Estimates, from a fitted model

For each compound: ML-estimated zero-frequency dielectric constant; ML-estimated band gap E_g [eV]
BO5SrV: 12.8 2.91
Ca0.7Pb0.3MnO3: 37.5 1.44
AlBeGeHO5: 7.1 6.38
tetragonal AlCaLaO4 (I4/mmm, #139): 20.3 5.51
Nd0.04Ho0.96TiTaO6: 28.7 3.63
R-3 Ba3YTa3O12: 28.1 4.29
Bi0.91Y0.09VO4: 34.7 2.65
CaF7PdYb: 7.0 3.45
Zn2PbO4: 13.9 2.12
Re2PbS6: 21.4 0.86
BaCu3O12Pt4: 14.0 0.92
Ca2Ge2MgTe7: 15.7 0.85
Mg0.97Sn0.03O: 11.1 6.63
Ge0.06Si0.94O2: 4.67 8.08
NaLa2PO6: 17.1 5.70
orthorhombic AlBiOSe2 (Pca21, #29): 51 1.18
K3LuTi3O9: 29.5 3.53
LiClO3 (lithium chlorate): 5.7 8.09
Al2As2CuO7: 6.5 2.81
Nb2O15Sr5V2: 17.0 3.26
Li1.55Ag0.45MoO4: 7.8 3.29
SrVHO4: 9.7 3.39
Ba2Nd0.6Ho0.4NbCe0.018O6.04: 42.3 3.87
CaSn(GeO3)3: 9.2 4.73